These calculated values have been blurred a little, so none is exact

α-Al2O3, single Zn atom replacing Al paired with Zn at a site normally held by Al at nearest-neighbour distance by approximate HSE06 -> binding energy of the complex formed via Zn_Al(-1) + Zn_Al(0) → Zn_Al–Zn_Al(-1) 0.31 eV
monoclinic HfO2, first-neighbour pair formed by one Mg atom in place of a host Hf atom and Sr substituting for Hf by approximate HSE06 (remark: the host may rearrange around Mg_Hf–Sr_Hf(0); the host may rearrange around Sr_Hf(0)) -> energy released by the reaction Mg_Hf(0) + Sr_Hf(0) → Mg_Hf–Sr_Hf(0) 1.54 eV
low quartz (SiO2), substitutional Al on the Si site with C substituting for Si as its nearest neighbour by approximate HSE06 -> binding energy (attraction positive) for Al_Si(-1) + C_Si(0) → Al_Si–C_Si(-1) 0.59 eV
InGaZnO4 (P2/m), interstitial O adjacent to the Al-on-Ga substitution, an ordered alloy by approximate HSE06 -> binding energy (positive if they attract) (between neutral defects) -0.19 eV
HfZrO4 (Pc), Ga occupying one Hf site and Y substituting for Hf side by side, an ordered alloy by approximate HSE06 (remark: the host may rearrange around Ga_Hf–Y_Hf(0)) -> E_B (neutral) 0.56 eV
beta-Ga2O3 (C2/m), Ge replacing a Ga atom next to Mg at a Ga site by approximate HSE06 -> energy released by the reaction Ge_Ga(+1) + Mg_Ga(-1) → Ge_Ga–Mg_Ga(0) 0.61 eV
alpha-GaN, Be on the Ga site paired with an extra, interstitial F atom by approximate HSE06 (remark: Be_Ga–F_i can rearrange into a lower defect; F_i can rearrange into a lower defect) -> pair binding energy at total charge -2 -0.75 eV
wurtzite AlN, Ga on Al's site next to Si on Al's site by approximate HSE06 -> neutral complex dissociation energy 0.11 eV